# ML estimates for materials that may not exist

Tm6Ag2HgGeS13 in Pmn21, Ag migration by the interstitial mechanism, charge: 1, path: the easiest / ML-HSE06 on a learned potential's paths / migration energy barrier: 0.31 eV
cobalt dioxide in P3̄m1, oxygen vacancy hopping, ion charge: -2, path: the easiest / ML-HSE06 on a learned potential's paths / migration energy barrier: 2.18 eV
C₇H₁₂O₄ in P1̄, hydrogen vacancy hopping, ion charge: 2, path: the easiest / ML-HSE06 on a learned potential's paths / migration energy barrier: 0.59 eV
Na₆BeO₄ in P6₃mc, beryllium vacancy hopping, ion charge: 2, path: the easiest / ML-HSE06 on a learned potential's paths / migration energy barrier: 1.94 eV
RhZn₇ in Fm3̄m, rhodium vacancy hopping, path: the easiest / ML-r2SCAN on a learned potential's paths / migration energy barrier: 2.29 eV
Y3AsS3 in I4132, S migration by the vacancy mechanism, charge: -2, path: the easiest / ML-HSE06 on a learned potential's paths / migration energy barrier: 1.78 eV
BaAl2O4 in I-4m2, Ba migration by the interstitial mechanism, charge: 2, path: the easiest / ML-HSE06 on a learned potential's paths / migration energy barrier: 1.20 eV
Ac₂O(CN₂)₂ in C2/c, oxygen vacancy hopping, ion charge: -2, path: the easiest / ML-HSE06 on a learned potential's paths / migration energy barrier: 1.54 eV